Q: What does ML-r2SCAN+rVV10 give for Ga25Sb36Se39 glass (remark: a learned potential made the glass)?
A: The density (d) is 5.36 g/cc.

Task: estimate the ML-r2SCAN result for non-crystalline B17Co7Ni66W10 (remark: a learned potential made the glass).
Answer: density (d) 10.20 g/cc